Surrogate-model predictions

fluorite-type CoSi2, Va_Si-mediated Au_Si diffusion
functional: estimated DFT-r2SCAN
migration barrier: 1.8 eV

beta-Si3N4 in P63/m, O on N's site next to Zr on Si's site
functional: ML-predicted DFT-HSE06
binding energy (positive if they attract) (O_N(-1) + Zr_Si(0) → O_N–Zr_Si(-1)): 1.16 eV

zinc-blende GaAs in F-43m, Ta on Ga's site next to interstitial Li
functional: surrogate DFT-HSE06
binding energy (positive if they attract) (Ta_Ga(+1) + Li_i(+1) → Ta_Ga–Li_i(+2)): -0.22 eV

wurtzite AlN, nearest-neighbor C_i–Al_i pair
functional: estimated DFT-HSE06
binding energy (positive if they attract) (Al_i(+1) + C_i(-2) → Al_i–C_i(-1)): 3.42 eV